Estimated by a model fitted to DFT

## HfZrO4 (Pc), vacancy of O next to interstitial Cr, an ordered alloy
ML-estimated HSE06 results
remark: shallow levels aren't counted
E$_{CBM}$ - E(2+/1+): 2.07 eV

## diamond cubic Si (Fd-3m), Pd on Si's site next to Te on Si's site
ML-estimated HSE06 results
remark: shallow levels aren't counted
E(2+/1+) - E$_{VBM}$: 0.25 eV